Estimates, from a fitted model

Columns: ML-estimated enthalpy of formation [eV/at.]; ML-estimated bulk modulus [GPa]
LuMg3 | -0.08, 46
P13Au41 | 0.03, 100
antimony pentafluoride | -2.26, 14
Cs3Ho2H9 | -0.47, 18
Sm2Ge2Se7 | -1.16, 43
Cr2Sb | -0.03, 90
La0.4In0.6N | -0.74, 120
NiAg2SnS4 | -0.36, 52
strontium thiogallate | -1.39, 41
CuCaC | -0.09, 79
CBr3 | 0.00, 9
Rb3S4 | -1.02, 17
KHgBr3 | -1.17, 17
TbSbO4 | -2.68, 160
Nb2Mo3O14 | -2.25, 36
ZrTi3O8 | -3.39, 180